CuZnW₂O₈ (P1) was studied in ML-r2SCAN shifted to the HSE06 gap, where its birefringence at long wavelengths equals 0.165.
Cd₅Te₄O (R3m) was studied in ML-r2SCAN+rVV10 shifted to the HSE06 gap, where its birefringence at long wavelengths equals 0.111.
Within ML-r2SCAN shifted to the HSE06 gap, OsTeO₄ (P2₁/c) is found to have a birefringence at long wavelengths of 0.58.
Within ML-r2SCAN+U shifted to the HSE06 gap, BiFe₂V₃O₁₁ (P1̄) is found to have a birefringence at long wavelengths of 0.142.
Within ML-r2SCAN shifted to the HSE06 gap, Sn₄ZrTi₃O₁₂ (I4mm) is found to have a birefringence at long wavelengths of 0.047.
Within ML-r2SCAN+rVV10 shifted to the HSE06 gap, Rb₃La₂AcTe₆ (C2/m) is found to have a birefringence at long wavelengths of 0.130.
Al₄Ge₃O₁₂ (P2₁2₁2) was studied in ML-r2SCAN shifted to the HSE06 gap, where its birefringence at long wavelengths equals 0.0138.
K7SrIBr8 (P21/c) was studied in ML-r2SCAN shifted to the HSE06 gap + spin-orbit coupling, where its birefringence at long wavelengths equals 0.0017.
Ge₁₈H₃₆N₈O₈S₂ (P1̄) was studied in ML-r2SCAN+rVV10 shifted to the HSE06 gap, where its birefringence at long wavelengths equals 0.082.
Within ML-r2SCAN shifted to the HSE06 gap, TlNbB2S6 (P1) is found to have a birefringence at long wavelengths of 0.29.
Within ML-r2SCAN shifted to the HSE06 gap, K₄BaSrH₄Se₂ (P1̄) is found to have a birefringence at long wavelengths of 0.0216.
Within ML-r2SCAN shifted to the HSE06 gap, Ba3P4O13 (P21/m) is found to have a birefringence at long wavelengths of 0.0144.
Within ML-r2SCAN+U shifted to the HSE06 gap, CaWV(P₂O₇)₂ (P1) is found to have a birefringence at long wavelengths of 0.035.
CaSn₃S₄ (Cmmm) was studied in ML-r2SCAN+rVV10 shifted to the HSE06 gap, where its birefringence at long wavelengths equals 0.114.
Rb₃Ag₃H₂SeCl₆ (Pmma) was studied in ML-r2SCAN+rVV10 shifted to the HSE06 gap, where its birefringence at long wavelengths equals 0.097.
Within ML-r2SCAN+U shifted to the HSE06 gap, FrNpAt₆ (R3̄m) is found to have a birefringence at long wavelengths of 0.073.
C₂₀H₂₂Br₂I₂Al₈O₄S₂ (P1̄) was studied in ML-r2SCAN+rVV10 shifted to the HSE06 gap, where its birefringence at long wavelengths equals 0.171.
TlCl₅ (Cm) was studied in ML-r2SCAN+rVV10 shifted to the HSE06 gap, where its birefringence at long wavelengths equals 0.39.
EuMg₃O₄ (P6̄2c) was studied in ML-r2SCAN shifted to the HSE06 gap, where its birefringence at long wavelengths equals 0.045.
Within ML-r2SCAN shifted to the HSE06 gap, ZnCdFe₄O₈ (P4̄) is found to have a birefringence at long wavelengths of 0.0217.
Zn₄HfO₆ (R3̄c) was studied in ML-r2SCAN shifted to the HSE06 gap, where its birefringence at long wavelengths equals 0.030.
C4H6FO6La (C2/m) was studied in ML-r2SCAN+rVV10 shifted to the HSE06 gap, where its birefringence at long wavelengths equals 0.099.
Within ML-r2SCAN shifted to the HSE06 gap, Gd₃GeO₇ (P1̄) is found to have a birefringence at long wavelengths of 0.202.
Within ML-r2SCAN+rVV10 shifted to the HSE06 gap, C₁₀H₁₈Cl₃EuN₂O₅ (P1̄) is found to have a birefringence at long wavelengths of 0.203.
Within ML-r2SCAN+U shifted to the HSE06 gap, ZnVS2O6 (Ama2) is found to have a birefringence at long wavelengths of 0.088.
Ga₈CrV₇O₂₄ (P3̄m1) was studied in ML-r2SCAN+U shifted to the HSE06 gap, where its birefringence at long wavelengths equals 0.098.
Fr₂Ag₂ZnF₆ (C2/m) was studied in ML-r2SCAN shifted to the HSE06 gap, where its birefringence at long wavelengths equals 0.0179.
Bi(NO₃)₃ (P2₁/c) was studied in ML-r2SCAN+rVV10 shifted to the HSE06 gap, where its birefringence at long wavelengths equals 0.097.
Within ML-r2SCAN+U+rVV10 shifted to the HSE06 gap, CuCl₂ (P2₁/c) is found to have a birefringence at long wavelengths of 0.36.
Within ML-r2SCAN shifted to the HSE06 gap, InWO₄F (C2/m) is found to have a birefringence at long wavelengths of 0.031.
C₁₄H₂₁BrO₃ (P2₁) was studied in ML-r2SCAN+rVV10 shifted to the HSE06 gap, where its birefringence at long wavelengths equals 0.080.
CsCeClF₄ (C2/m) was studied in ML-r2SCAN shifted to the HSE06 gap, where its birefringence at long wavelengths equals 0.200.